Estimated by a model fitted to DFT

ML-estimated HSE06 gives Sn on Hf's site next to interstitial Mn in HfO2 (Pca21) a binding energy (positive if they attract) (Sn_Hf(0) + Mn_i(0) → Sn_Hf–Mn_i(0)) of 0.29 eV.